formula & space group & case & functional & remark & result \\
\hline
clathrate-II RbNa2Ge17 & - & pair of Rb_Na and Na_Rb antisite defects, charge: 0 & ML-r²SCAN & - & energy required to interchange two atoms on nearby lattice sites 0.48 eV \\
tetragonal ZnSnP2(110) on top of cubic ZnGa2O4(111), coincidence cell 3 & - & - & ML-r2SCAN+rVV10 & this method failed a lab check & work of separation 1.82 J/m² \\
RaCuSF & P4/nmm & - & ML-r²SCAN & - & low-frequency dielectric constant 13.8 \\
MnP4 (manganese tetraphosphide) & #2 & substitutional As on the P site & ML-r2SCAN with HSE06 band edges & further charges may be stable & charge-state transition level (−/0) referenced to the VBM 1.30 eV \\
CsAl3P6O20 & Aea2 & (100) surface & ML-r²SCAN & - & specific surface energy 0.85 J/m² \\
scheelite gadolinium arsenate & - & - & ML-r²SCAN & - & directionally averaged lattice thermal conductivity κ_l at 300 K for a monoisotopic composition (Peierls–Boltzmann equation, r2SCAN) 9.0 W m⁻¹ K⁻¹ \\
hexagonal MoTe2(0001)/orthorhombic Ca2Ga2O5(010) & - & - & ML-r2SCAN+rVV10 with HSE06 band edges & - & hole barrier from the film into the substrate 1.90 eV \\
Ba2SrTeO6 & #148 & substitutional N on the O site & ML-DD-RSH-CAM & further charges may be stable & charge-state transition level (−/0) referenced to the VBM 3.78 eV \\